ML estimates for real and hypothetical materials:

tetragonal Ca3GeS4 (P4/mmm, tetragonal) by ML-optB86b-vdW → predicted band gap 0.9 eV
Mo3Al (I4/mmm) by ML-r2SCAN → predicted band gap 0.0 eV
tetragonal intermetallic NiPd2Au (I4/mmm, tetragonal) by ML-r2SCAN → predicted band gap 0.0 eV
monoclinic Ru2Te3 (ruthenium telluride) (C2/m, monoclinic) by ML-r²SCAN+rVV10 → predicted band gap 0.0 eV